Machine-learning estimates, not calculations

When P4/mmm TiAl(001)/P4/mmm SrNb4O6(001) is calculated with surrogate r²SCAN+rVV10, the work of separation is 2.5 J/m².

We ran surrogate r²SCAN+rVV10 on Cmcm ZrSi2(010) on Fm-3m NaF(100) (remark: this method failed a lab check: work of separation) and found that its work of separation is 0.6 J/m².

When Fm-3m Co(110)/I4/mcm Nb5Si3(100) is calculated with surrogate r²SCAN+rVV10, the work of separation is 4.6 J/m².

When P-3m1 Ti2O(10-10) on Cmcm ScGe(111) is calculated with surrogate r²SCAN+rVV10, the work of separation is 3.3 J/m².

When Fm-3m NbC(100)/R-3m CaCN2(01-12) is calculated with surrogate r²SCAN+rVV10 (remark: this method failed a lab check: work of separation), the work of separation is 0.8 J/m².

When Im-3m Ir3Ge7(110)/Pm-3m TiRe(110) is calculated with surrogate r²SCAN+rVV10, the work of separation is 4.3 J/m².

When C2/c Cu6Sn5(001)/Pm-3m SrTiO3(100) is calculated with surrogate r²SCAN+rVV10 (remark: this method failed a lab check: work of separation), the work of separation is 0.9 J/m².

We ran surrogate r²SCAN+rVV10 on Fm-3m Au(111)/C2/c CaGa4O7(110) (remark: this method failed a lab check: work of separation) and found that its work of separation is 1.1 J/m².

When P2/c ScNbO4(010)/Fm-3m Rb2PtCl6(100) is calculated with surrogate r²SCAN+rVV10, the work of separation is 0.3 J/m².

We ran surrogate r²SCAN+rVV10 on P2_1/c TaON(100)/R-3 BaSnF6(10-10) and found that its work of separation is 1.2 J/m².

We ran surrogate r²SCAN+rVV10 on Pnma HfSi(001)/I4/mcm Mo2B(101) and found that its work of separation is 3.8 J/m².

When R-3m RbLaSe2(10-14)/P4_12_12 TeO2(101) is calculated with surrogate r²SCAN+rVV10, the work of separation is 0.7 J/m².

We ran surrogate r²SCAN+rVV10 on Fm-3m TbN(100) on R-3 BaSnF6(01-12) and found that its work of separation is 1 J/m².

We ran surrogate r²SCAN+rVV10 on P6_3/mmc Ti3Al(20-21)/Fd-3m Fe3O4(111) and found that its work of separation is 3.5 J/m².

When Pnma CaMnO3(010)/P6/mmm Li3N(10-10) is calculated with surrogate r²SCAN+rVV10, the work of separation is 2.9 J/m².

We ran surrogate r²SCAN+rVV10 on Fd-3m NdPt2(111)/Pm-3m ZrIr3(100) and found that its work of separation is 4.5 J/m².

When Pm-3n Nb3Au(110)/F-43m InAs(110) is calculated with surrogate r²SCAN+rVV10 (remark: this method failed a lab check: work of separation), the work of separation is 2.7 J/m².

When Pca2_1 ZrO2(100)/P2/c Lu2WO6(101) is calculated with surrogate r²SCAN+rVV10, the work of separation is 2.1 J/m².

We ran surrogate r²SCAN+rVV10 on C2/m TiO(20-1)/I4/mmm TiAl3(001) and found that its work of separation is 2.4 J/m².

We ran surrogate r²SCAN+rVV10 on P6_3/mmc Tl(10-10)/Cmcm NiB(010) and found that its work of separation is 1.6 J/m².

When P-62m Pd2Ge(10-10) on Pm-3m YAg(111) is calculated with surrogate r²SCAN+rVV10, the work of separation is 3.2 J/m².

When P6_3/mmc V2AlC(0001)/R-3 SbI3(0001) is calculated with surrogate r²SCAN+rVV10 (remark: this method failed a lab check: work of separation), the work of separation is 1.8 J/m².

We ran surrogate r²SCAN+rVV10 on P6_3/mmc Ru(10-10)/R-3m SrCN2(11-20) (remark: this method failed a lab check: work of separation) and found that its work of separation is 1.3 J/m².

We ran surrogate r²SCAN+rVV10 on C2/m Pt3Si(11-1) on I4/mmm K2MgH4(001) (remark: this method failed a lab check: work of separation) and found that its work of separation is 1 J/m².